These calculated values have been blurred a little, so none is exact

Formula, Symmetry, Case, Method, Remark, Result
diamond-cubic Ge, Fd-3m, "Mo_i migration, q = 0", approximate HSE06, "At the highest saddle the closed shell isn't the lowest electronic state; If the spin changes on the way, to 2 unpaired electrons, the barrier in r2SCAN in the smaller cell could be as low as 0.80 eV; If the spin changes on the way, to 4 unpaired electrons, the barrier in r2SCAN could be as low as 0.80 eV; If the spin changes on the way, to 4 unpaired electrons, the barrier in HSE06 could be as low as 0.87 eV", migration energy (Em) for three-dimensional transport 1.64 eV
ordered ferroelectric HfZrO4, Pc, "Ag_i migration, q = +2, unpaired electrons: 1", approximate HSE06, -, migration barrier along [1 0 0] 1.65 eV
α-quartz GeO2, P3121, "F_i migration, q = -1", approximate r2SCAN, -, migration barrier along [0 0 1] 0.25 eV
Al2O3, R-3c, "C migration by the vacancy mechanism, corundum, on O's site, paired with a vacancy of O, charge -2", approximate r2SCAN, At the highest saddle the closed shell isn't the lowest electronic state, migration energy (Em) for three-dimensional transport 5.61 eV